Neural-network predictions for known or invented materials.

With ML-r²SCAN+rVV10, we obtain for Al$_2$O$_3$(0001) [R-3c] on top of KH(110) [Fm-3m] (remark: this method failed a lab check) an ideal work of separation of 1.73 J/m². Calculations on the Na$_{0.5}$K$_{0.5}$TaO$_3$–La$_{0.5}$Y$_{0.5}$Sc$_{0.5}$Lu$_{0.5}$O$_3$ heterointerface on a (001) KTaO$_3$ substrate with an ML model of a dielectric-dependent hybrid+SOC (remark: this method failed a lab check) yield a valence band offset E$_v$(first layer) − E$_v$(second layer) of -0.37 eV. Calculations on Br solute in Al at 400 K with ML-r²SCAN yield a Gibbs free energy of grain boundary segregation of -1.65 eV. With ML-r²SCAN, we obtain for OH$_4$CaCl$_3$ (space group Cmm2) a m$_h$ of 3.7 m_0. With ML-r²SCAN, we obtain for MgHgS2 (space group P-4m2) (at 300 K) a lattice thermal conductivity κ$_{pure}$ of isotopically pure material of 2.24 W m-1 K-1. With ML-r²SCAN, we obtain for glassy 86.4SiO$_2$-9.1Al$_2$O$_3$-4.5La$_2$O$_3$ (mol%) (remark: a learned potential made the glass) a formation energy per atom of -3.01 eV atom⁻¹. Calculations on C$_{42}$H$_{22}$N$_8$O$_2$ (space group C2) with ML-HSE06 yield a predicted band-gap energy of 1.61 eV. With ML-r²SCAN, quasi-harmonic to first order, we obtain for MoNbGaAl (space group P-1) a direction-averaged linear expansion coefficient α$_L$(300 K) computed with the r2SCAN functional of 7.9 ppm/K. Calculations on RbKGeSeS$_2$ (space group C2/m) with ML-HSE06 yield a predicted band-gap energy of 2.96 eV. Calculations on Mg18Ti3Mn3Co3O28 (space group Pnma) with ML-r²SCAN+U yield a G-modulus of 108 GPa. With ML-r²SCAN, we obtain for a (111)-oriented surface of Sc$_5$TiAu$_4$ (space group P4/mmm) an E$_{vac}$ − E$_F$ of 3.45 eV. Calculations on Pr$_2$Hf$_2$O$_5$S$_2$ (space group I4/mmm) with ML-r²SCANh yield an enthalpy of formation of -3.43 eV atom⁻¹. Calculations on a-Be$_{0.9}$Ti$_{0.1}$O$_{1.1}$ on InAlAs$_2$ with ML-r²SCAN with hybrid band edges (remark: a learned potential made the glass; this method failed a lab check) yield a conduction band discontinuity (barrier for electrons) of 1.87 eV. With ML-r²SCAN+rVV10, we obtain for NbN(100) [Fm-3m] on top of NaBr(100) [Fm-3m] (remark: this method failed a lab check) an ideal work of separation of 0.46 J/m². With ML-r²SCAN+U+rVV10, we obtain for Na$_2$HCu$_3$O$_6$ (space group P-1) a bulk modulus B of 61 GPa. With ML-r²SCAN+rVV10, we obtain for glassy 51.4SiO$_2$-36.9MgO-9.5Y$_2$O$_3$-2.2B$_2$O$_3$ (mol%) (remark: a learned potential made the glass) an elastic modulus (E) of 94 GPa. Calculations on the Ba$_2$SnO$_4$(001) [I4/mmm]/Ca$_2$Sn(100) [Pnma] heterojunction with ML-r²SCAN+rVV10 with HSE06 band edges yield a valence band offset E$_v$(film) − E$_v$(substrate) of -4.21 eV. Calculations on the AlSb$_{0.1875}$As$_{0.8125}$–In$_{0.9375}$Al$_{0.0625}$As$_{0.75}$P$_{0.25}$ heterointerface on a (001) GaAs substrate with ML-HSE06+SOC (remark: this method failed a lab check) yield a conduction band offset E$_c$(second layer) − E$_c$(first layer) of -0.48 eV. Calculations on Eu$_3$InO (space group Pm-3m) with ML-r²SCAN yield a resistivity ρ at 300 K of 43.8 uOhm cm. With ML-r²SCAN, we obtain for BaLaAl$_2$Ge (space group P-42m) a predicted band-gap energy of 0.00 eV. Calculations on Ba on Mn's site in Mn3Al10Fe2Te12Se8 (space group Fmm2) with ML-r²SCAN with HSE06 band edges (remark: further charges may be stable) yield a donor level (+/0) above E$_v$ of 0.44 eV. Calculations on Na2ThN2 (space group P-3m1) with ML-r²SCANh yield a static dielectric constant ε$_0$ of 18.7. With ML-r²SCAN with hybrid band edges, we obtain for a-In$_{0.7}$Hf$_{0.3}$O$_{1.65}$ on GaN (remark: a learned potential made the glass; this method failed a lab check) a conduction band discontinuity (barrier for electrons) of -0.80 eV. Calculations on CsK$_2$Ag$_3$As$_2$ (space group R-3m) with ML-r²SCAN+rVV10 yield a m$_h$ of 0.80 m_0. With ML-r²SCAN+rVV10, we obtain for KAg$_2$NbS$_4$ (space group P3$_2$21) an enthalpy of formation of -0.83 eV atom⁻¹. Calculations on a PdCu$_3$(111) [Pm-3m] contact on CaIr$_2$P$_2$(10-10) [P3$_2$21] with ML-r²SCAN+rVV10 with HSE06 band edges (remark: this method failed a lab check) yield an electron barrier height of 0.48 eV. With ML-r²SCAN, we obtain for ScWN$_2$ (space group Pnma) a predicted band-gap energy of 0.00 eV. Calculations on a Hf$_3$AlN(001) [Cmcm] contact on BaSb$_2$O$_6$(10-11) [P-31m] with ML-r²SCAN+rVV10 with HSE06 band edges (remark: this method failed a lab check) yield an electron barrier height of 0.30 eV. With ML-r²SCAN, we obtain for In and Sc on each other's sites in Sc3InP (space group Pm-3m) (charge: 0) an energy required to interchange two atoms on nearby lattice sites of 3.85 eV. Calculations on Rb$_2$LiY$_3$Se$_6$ (space group P-42$_1$m) with an ML model of an optimally tuned hybrid yield a predicted band-gap energy of 3.25 eV. With ML-r²SCAN, we obtain for a dilute Sn solute in bct In a ΔH$_{sol}$ (elemental solute reference) of 0.41 eV. With ML-r²SCAN with HSE06 band edges, we obtain for Ni$_2$Si on a F-terminated diamond(110) substrate (remark: this method failed a lab check) an electron barrier height of 0.98 eV.